Estimated by a model fitted to DFT

When a TaN (10-11) [P-6m2]/SiTe$_2$ (0001) [P-3m1] stack is calculated with ML-estimated r2SCAN+rVV10, the work of separation is 2.8 J/m².
When P63/mmc Ti2InN(0001) on C2/m Pt3Si(110) is calculated with ML-estimated r2SCAN+rVV10, the work of separation is 5.45 J/m².
We ran ML-estimated r2SCAN+rVV10 on P213 FeSi(110) on Cmc21 K2Se3(100) and found that its work of separation is 1.72 J/m².
When a ThN (100) [Fm-3m]/SrHg (100) [Pm-3m] stack is calculated with ML-estimated r2SCAN+rVV10, the work of separation is 1.52 J/m².
We ran ML-estimated r2SCAN+rVV10 on a CaBr$_2$ (110) [Pnnm]/RbNdSe$_2$ (10-14) [R-3m] stack and found that its work of separation is 0.52 J/m².
We ran ML-estimated r2SCAN+rVV10 on an Ar (110) [Fm-3m]/PtS (101) [P4$_2$/mmc] stack and found that its work of separation is 0.14 J/m².
We ran ML-estimated r2SCAN+rVV10 on a Fe$_2$B (001) [I4/mcm]/Cu$_3$Au (100) [Pm-3m] stack and found that its work of separation is 4.38 J/m².
When Na(110) on Y2Si2O7(110) (thortveitite structure) is calculated with ML-estimated r2SCAN+rVV10 (remark: this method failed a lab check: a work of adhesion's change between two substrates), the work of separation is 0.65 J/m².
We ran ML-estimated r2SCAN+rVV10 on a KLaO$_2$ (10-14) [R-3m]/GaP (100) [F-43m] stack and found that its work of separation is 1.26 J/m².
When K(110) on ZrO2(111) (baddeleyite structure) is calculated with ML-estimated r2SCAN+rVV10 (remark: this method failed a lab check: a work of adhesion's change between two substrates), the work of separation is 0.56 J/m².
We ran ML-estimated r2SCAN+rVV10 on Pm-3m Sr3SnO(100) on Fm-3m VN(100) and found that its work of separation is 1.19 J/m².
We ran ML-estimated r2SCAN+rVV10 on Pm-3m ScPt3(111) on P63/mmc Ta2AlC(0001) and found that its work of separation is 5.19 J/m².
We ran ML-estimated r2SCAN+rVV10 on a Ta$_2$C (10-10) [P-3m1]/Ni$_3$Se$_2$ (10-11) [R32] stack and found that its work of separation is 3.46 J/m².
We ran ML-estimated r2SCAN+rVV10 on a NiGe (001) [Pnma]/RbSmSe$_2$ (10-11) [R-3m] stack (remark: this method failed a lab check: work of separation) and found that its work of separation is 0.64 J/m².
When a Bi$_2$Te$_3$ (0001) [R-3m]/CrSBr (001) [Pmmn] stack is calculated with ML-estimated r2SCAN+rVV10, the work of separation is 0.19 J/m².
We ran ML-estimated r2SCAN+rVV10 on a Zr$_5$Al$_3$C (10-11) [P6$_3$/mcm]/RbErS$_2$ (10-14) [R-3m] stack (remark: this method failed a lab check: work of separation) and found that its work of separation is 1.26 J/m².
We ran ML-estimated r2SCAN+rVV10 on a TaAs$_2$ (20-1) [C2/m]/ThNi$_2$ (0001) [P6/mmm] stack and found that its work of separation is 3.29 J/m².
We ran ML-estimated r2SCAN+rVV10 on a RuB$_2$ (001) [Pmmn]/CaMg$_2$Sb$_2$ (10-11) [P-3m1] stack (remark: this method failed a lab check: work of separation) and found that its work of separation is 2 J/m².
We ran ML-estimated r2SCAN+rVV10 on a Ta (110) [Im-3m]/InP (111)B [F-43m] stack (remark: this method failed a lab check: work of separation) and found that its work of separation is 3.6 J/m².
We ran ML-estimated r2SCAN+rVV10 on a Nb$_3$Sn (111) [Pm-3n]/Ir (110) [Fm-3m] stack and found that its work of separation is 6.18 J/m².
We ran ML-estimated r2SCAN+rVV10 on a ScAuSn (110) [F-43m]/RbO (011) [Immm] stack and found that its work of separation is 0.56 J/m².
When Pm-3m BaSnO3(100) on Pmc21 AlGaN2(100) [wurtzite (11-20)] is calculated with ML-estimated r2SCAN+rVV10, the work of separation is 2.17 J/m².
We ran ML-estimated r2SCAN+rVV10 on a LaPd$_3$ (100) [Pm-3m]/BaSnO$_3$ (100) [Pm-3m] stack (remark: this method failed a lab check: work of separation) and found that its work of separation is 3.44 J/m².
When a NbRu (101) [P4/mmm]/Ti$_5$Si$_3$ (10-11) [P6$_3$/mcm] stack is calculated with ML-estimated r2SCAN+rVV10, the work of separation is 4.27 J/m².
When Pm-3m LiTl(110) on Cmcm Zr3AlN(001) is calculated with ML-estimated r2SCAN+rVV10, the work of separation is 1.91 J/m².
When a FePt (001) [P4/mmm]/Ni$_3$B (011) [Pnma] stack is calculated with ML-estimated r2SCAN+rVV10, the work of separation is 4.33 J/m².
We ran ML-estimated r2SCAN+rVV10 on a WC (10-11) [P-6m2]/Sr$_2$PdO$_3$ (001) [Immm] stack (remark: this method failed a lab check: work of separation) and found that its work of separation is 1.69 J/m².
When a NiB (111) [Cmcm]/Nb$_2$C (100) [Pnma] stack is calculated with ML-estimated r2SCAN+rVV10, the work of separation is 3.63 J/m².
We ran ML-estimated r2SCAN+rVV10 on a ZrRu (110) [Pm-3m]/AlN (10-10) [P6$_3$mc] stack (remark: this method failed a lab check: work of separation) and found that its work of separation is 2.59 J/m².
We ran ML-estimated r2SCAN+rVV10 on a PtSn$_2$ (110) [Fm-3m]/DyH$_2$ (111) [Fm-3m] stack and found that its work of separation is 1.61 J/m².
When a SiO$_2$ (101) [I-42d]/Li$_2$ZrF$_6$ (10-10) [P-31m] stack is calculated with ML-estimated r2SCAN+rVV10, the work of separation is 1.54 J/m².
When Ir(001) on GaPO4(01−12) (berlinite structure) is calculated with ML-estimated r2SCAN+rVV10 (remark: this method failed a lab check: a work of adhesion's change between two substrates), the work of separation is 1.14 J/m².